Estimates from a network trained on simulations for real and hypothetical materials

Within ML-r2SCAN with hybrid band edges, a-Ba0.7Si0.3O1.3 deposited on InAlAs2 (remark: a learned potential made the glass; this method failed a lab check) is found to have a conduction band offset (barrier for electrons) of 1.73 eV.

Within ML-r2SCAN+rVV10, AsTeO4(OI) (2L) (remark: this method failed a lab check) is found to have a work of separation of 0.324 J/m2.